Approximate values from a learned model for real and hypothetical materials (not simulated directly):

ML-r²SCAN+rVV10 gives Fm-3m LaP(100)/Pnma Sr2Ge(001) a d_min (film–substrate) of 2.94 Å.
ML-r2SCAN gives cubic Al6In3La12Ni6Zn2 (#216) a lightness in the CIE L*a*b* color space of 80.2.
ML-r2SCAN predicts that VRh6Ir (P4/mmm) has an imaginary part of the dielectric constant due to interband transitions at 3 eV of 20.1.
ML-r2SCAN predicts that monoclinic C6H7N3O2 (#14) has a modulus of elasticity in tension of 15.7 GPa.
ML-r2SCAN predicts that monoclinic Al2F2O8STe (#15) has a polaron-renormalised hole mass of 12.2 m_e.
ML-r2SCAN predicts that tetragonal yttrium nickel antimonide YNi5Sb (#123) has an imaginary part of the dielectric constant due to interband transitions at 3 eV of 10.8.
ML-r²SCAN+rVV10 shifted to the HSE06 gap gives orthorhombic Cl7Cs5I6Rb4Sr2 (#29) a threshold energy for direct absorption of 1 per micrometer of 5.20 eV.
ML-r2SCAN gives trigonal KNiO6Po (#149) a largest squared electromechanical coupling coefficient for thickness vibration of 0.22 %.
ML-r2SCAN gives monoclinic barium neodymium oxide Ba2Nd2O5 (#12) (at 300 K) a lattice thermal conductivity of 3.54 W/m-K.
ML-r²SCAN with HSE06 band edges predicts that N_O in xenotime terbium(III) phosphate (in the growth that favours it most) (remark: further charges may be stable) has a defect formation energy of the 0 charge state for EF at the valence band edge of 2.14 eV.
ML-r2SCAN predicts that tetragonal intermetallic Pd2CuAl3 (#123) has a bulk modulus (K) of 161 GPa.
ML-r2SCAN predicts that monoclinic gallium manganese germanide Ga2Mn5Ge4 (#12) has a degree of spin polarization of the current of 23 %.